Estimates, from a fitted model

Parameter used for Nd4S3O4 — ML-estimated fundamental band gap: 2.85 electron volts
Parameter used for SmCd2InTe5 — ML-estimated fundamental band gap: 1.20 electron volts
Parameter used for Hf0.06As0.94 — ML-estimated fundamental band gap: 0.71 electron volts
Parameter used for Ho2.9Gd0.1CuGeS7 — ML-estimated fundamental band gap: 2.28 electron volts
Parameter used for Na6P4Pb1.2Ba1.8S16 — ML-estimated fundamental band gap: 3.01 electron volts
Parameter used for MgSnAs2 [I-42d] — ML-estimated fundamental band gap: 1.43 electron volts
Parameter used for Al0.52Ga0.48P — ML-estimated fundamental band gap: 2.85 electron volts
Parameter used for Er2ZnO4 — ML-estimated fundamental band gap: 4.60 electron volts